Estimates, from a fitted model

Pr4Tl2Ag2P2O13 possesses an ML-estimated static dielectric constant of 28.5.